Machine-learning estimates for real and hypothetical materials (not first-principles results):

Calculations on the (10-12) surface of CdSr2O3 (space group P-3m1) with ML-r2SCAN meta-GGA yield an E_vac − E_VBM of 4.07 eV.
With ML-r2SCAN meta-GGA, we obtain for the (100) surface of Be2PN3 (space group Cmc21) an E_vac − E_VBM of 6.66 eV.
Calculations on the (11-20) surface of LiBr (space group P63mc) with ML-r²SCAN+rVV10 yield an E_vac − E_VBM of 7.44 eV.
Calculations on a (111) slab of In₂Sr₄Se₂S₅ (space group P4/mbm, tetragonal) with ML-r²SCAN+rVV10 yield an E_vac − E_VBM of 4.93 eV.
Calculations on a (100) slab of SrCuSiO₄ (space group P2₁2₁2₁, orthorhombic) with ML-r2SCAN meta-GGA yield an E_vac − E_VBM of 5.59 eV.
Calculations on a (001) slab of Zr₅Fr₄O₁₂ (space group Cmcm, orthorhombic) with ML-r²SCAN+rVV10 yield an E_vac − E_VBM of 4.56 eV.
Calculations on a (103) slab of Ti₄La₂O₁₁ (space group P2₁, monoclinic) with ML-r²SCAN+U yield an E_vac − E_VBM of 6.60 eV.
With ML-r²SCAN+rVV10, we obtain for a (210) slab of CH₂N₅Rb (space group Pnma, orthorhombic) an E_vac − E_VBM of 5.58 eV.
Calculations on the (11-23) surface of Zr3C2N6 (space group R-3c) with ML-r2SCAN meta-GGA yield an E_vac − E_VBM of 5.48 eV.
Calculations on a (001) slab of C₁₄H₁₇NO (space group P1̄, triclinic) with ML-r²SCAN+rVV10 yield an E_vac − E_VBM of 4.84 eV.
Calculations on a (011) slab of SnCa₂Se₃F₂ (space group Pnma, orthorhombic) with ML-r2SCAN meta-GGA yield an E_vac − E_VBM of 5.56 eV.
Calculations on a (001) slab of C₃H₇ClN₈ (space group P1̄, triclinic) with ML-r²SCAN+rVV10 yield an E_vac − E_VBM of 6.42 eV.
With ML-r2SCAN meta-GGA, we obtain for a (110) slab of SnLi₂SiS₄ (space group I4̄2m, tetragonal) an E_vac − E_VBM of 5.55 eV.
Calculations on a (210) slab of Ga₂WS₄ (space group P4₂/n, tetragonal) with ML-r²SCAN+rVV10 yield an E_vac − E_VBM of 5.46 eV.
With ML-r2SCAN meta-GGA, we obtain for a (102) slab of AlCd₂KTe₄ (space group I4̄2m, tetragonal) an E_vac − E_VBM of 5.20 eV.
With ML-r2SCAN meta-GGA, we obtain for a (110) slab of ZnMn₂S₃ (space group Cmc2₁, orthorhombic) an E_vac − E_VBM of 6.15 eV.
Calculations on a (130) slab of SnRb₂O₂S (space group Cmcm, orthorhombic) with ML-r²SCAN+D4 yield an E_vac − E_VBM of 4.05 eV.
Calculations on a (011̄5) slab of Ba₂AlTaO₆ (barium aluminum tantalate) (space group R3̄m, rhombohedral) with ML-r²SCAN+D4 yield an E_vac − E_VBM of 5.44 eV.
Calculations on the (110) surface of SrZn4Te5 (space group I-4) with ML-r2SCAN meta-GGA yield an E_vac − E_VBM of 5.32 eV.
Calculations on a (101̄7) slab of Al₂Zn₃C₂O₂ (space group R3̄m, rhombohedral) with ML-r2SCAN meta-GGA yield an E_vac − E_VBM of 4.23 eV.
With ML-r2SCAN meta-GGA, we obtain for a (001) slab of CdPbS₃ (space group P1̄, triclinic) an E_vac − E_VBM of 5.36 eV.
Calculations on the (110) surface of AgInSnS4 (space group P4322) with ML-r2SCAN meta-GGA yield an E_vac − E_VBM of 5.90 eV.
Calculations on a (100) slab of Fe₂MnS₄ (space group Fd3̄m, cubic) with ML-r²SCAN+U+rVV10 yield an E_vac − E_VBM of 5.91 eV.
With ML-r²SCAN+rVV10, we obtain for the (100) surface of Mg2GaPAuN5 (space group Cmc21) an E_vac − E_VBM of 4.57 eV.